# Properties predicted by machine learning for real and hypothetical materials (not simulated directly)

Tl2ReO3F3 (space group P3m1) by ML-r2SCAN+rVV10 => distance to the next conduction band 0.16 eV
CeAg3Br7 (space group Cm) by ML-r2SCAN+rVV10 => distance to the next conduction band 0.05 eV
YSF (space group R-3m, No. 166) by ML-r²SCAN => distance to the next conduction band 1.85 eV
NaBO2 (space group Pna21, No. 33) by ML-r²SCAN => distance to the next conduction band 1.99 eV
CsPdF5 (space group Imma, No. 74) by ML-r²SCAN => distance to the next conduction band 0.61 eV
BaAl2Si9P6Ir2 (space group R32) by ML-r²SCAN => distance to the next conduction band 0.18 eV
Si15P4H32C15O8 (space group C2/m, No. 12) by ML-r2SCAN+rVV10 => distance to the next conduction band 0.15 eV
AgHgGeSe2 (space group P21/c, No. 14) by ML-r2SCAN+rVV10 => distance to the next conduction band 0.09 eV